Estimates for ideal, clean interfaces

film of tetragonal TiH2(101) on tetragonal Ba2ZrO4(001) by estimated r²SCAN+rVV10 (remark: this method failed a lab check: work of separation) -> work of separation 0.71 J/m²
film of cubic TiW(110) [bcc (110)] on rhombohedral Ti8C5(01-12) by estimated r²SCAN+rVV10 -> work of separation 3.88 J/m²
film of hexagonal Zr(10-11) on hexagonal Tc(10-10) by estimated r²SCAN+rVV10 -> work of separation 4.8 J/m²
film of cubic TbMg(110) on hexagonal GaN(11-20) by estimated r²SCAN+rVV10 (remark: this method failed a lab check: work of separation) -> work of separation 2.48 J/m²